# Predictions of a model fitted to DFT for known or invented materials (not first-principles results)

ML-r2SCAN+U+rVV10 run on Al1 O8 Zn5 (F-43m) finished: bulk modulus = 173 GPa
ML-r²SCAN run on H6 K1 Li1 N3 Na1 (P42/m) finished: hole mass = 9 m_e
ML-r²SCAN run on As1 Li1 Na2 (P63/mmc) finished: electronic permittivity = 6.5
ML-r²SCAN run on Fe1 Ga3 Rh1 Th1 (P-6m2) finished: estimated band gap = 0.0 eV
ML-r2SCAN+rVV10 run on C6H12At2GeSe2 (Cmc21), (311) surface, from the bulk band edges finished: ionization energy = 4.7 eV
ML-r2SCAN with HSE06's shift run on melt-quenched amorphous Al35.8Y6.7B2.2O31.5N23.8 (remark: a learned potential made the glass; this method failed a lab check) finished: estimated Tauc gap = 4.4 eV
ML-r²SCAN run on amorphous SiO2/HfO2 interface modified by an oxide layer of 50 at.% Gd and 50 at.% La on a cation basis (remark: a learned potential made the glass; this method failed a lab check; the HfO2 is largely crystalline) finished: threshold shift = -0.56 V
ML-PBEsol run on Tl8LuScMg4Te13 (P3m1) finished: estimated band gap = 0.3 eV
ML-r2SCAN+D4 run on As1 F6 Na1 Tl2 (Fm-3m) finished: bulk modulus = 48 GPa
ML-r²SCAN run on VNi2/Si(110) stack, with Sr segregation finished: interface energy = -0.1 J/m²
ML-r²SCAN run on K1 La1 Te4 Ti1 (P4/nmm) finished: hole mass = 0.6 m_e
ML-r2SCAN+rVV10 run on monolayer PtSe2/Ag(100) interface finished: unrelaxed work of separation = 0.9 J/m²